Estimates from a network trained on simulations for possibly hypothetical materials (not simulated directly):

Task: estimate the ML-r2SCAN meta-GGA result for the Ba-La-Ni compound BaLa$_2$Ni in R$\bar{3}$m.
Answer: predicted energy gap 0.00 eV

Q: What does ML-r2SCAN+rVV10 give for Ba2ScCl7 in P21/c?
A: The m$_e$* is 12.7 m₀.

Q: What does ML-HSE06 hybrid DFT give for AgBr$_2$ClO$_4$Sb$_2$Sn$_2$ in P$\bar{1}$?
A: The predicted energy gap is 2.89 eV.

Q: What does ML-r2SCAN+rVV10 give for the Mg-Ca compound Mg$_2$Ca$_3$ in P$\bar{3}$m1?
A: The formation energy per atom is -0.02 eV per atom.